compound & functional & density [g/cm³] \\
\hline
Ge45Te23Se21Si11 glass & an ML model of a learned potential & 4.7 \\
Y0.45Si0.4Ta0.15O1.54N0.21 glass & an ML model of a learned potential & 4.7 \\
Se61Si16Ge12Sb11 glass & an ML model of a learned potential & 4.0 \\
amorphous Si43Ta36Mg16Sc5 oxynitride with 40% N & an ML model of a learned potential & 5.1 \\
Al2O3-La2O3-SiO2-TiO2 glass (molar ratio 31.8:23.3:26.4:18.6) & an ML model of a learned potential & 4.1 \\
Se77Ge15Sb8 glass & an ML model of a learned potential & 4.3 \\
amorphous Ge39Si12Sb12Se37 & an ML model of a learned potential & 4.5 \\
silicon lanthanum aluminum oxynitride glass (La/(Si+La+Al) = 0.11, Al/(Si+La+Al) = 0.03, N/(N+O) = 0.09) & an ML model of a learned potential & 2.8 \\
Y2O3-Ta2O5-SiO2 glass (molar ratio 47:23.9:29.1) & an ML model of a learned potential & 5.6 \\
Si0.62Al0.2Y0.18O0.98N0.55 glass & an ML model of a learned potential & 3.3 \\
Ga52Se38Si10 glass & an ML model of a learned potential & 4.5 \\
Se47Sb28Ge18Ga7 glass & an ML model of a learned potential & 5.1 \\
Se61Ge27As12 glass & an ML model of a learned potential & 4.1 \\
S42Se29Si27Sb2 glass & an ML model of a learned potential & 2.4 \\
Si0.66Mg0.34O1.07N0.39 glass & an ML model of a learned potential & 2.7 \\
Si0.47Y0.41Al0.12O1.33N0.27 glass & an ML model of a learned potential & 3.8 \\